Task: estimate the ML-r²SCAN+rVV10 and r²SCAN result for K5MgAs2P3 in #166.
Answer: highest longitudinal-optic (LO) polar mode frequency 398 cm^-1

Q: What does ML-r²SCAN+U and HSE06 give for Tl2MnF4 in #139?
A: The highest longitudinal-optic (LO) polar mode frequency is 437 cm^-1.

Q: What does ML-r²SCAN and HSE06 give for Mg3LaN3 in Cmcm?
A: The highest longitudinal-optic (LO) polar mode frequency is 685 cm^-1.

Task: estimate the ML-r2SCAN meta-GGA result for Er3IrSnS7 in P63.
Answer: highest longitudinal-optic (LO) polar mode frequency 372 cm^-1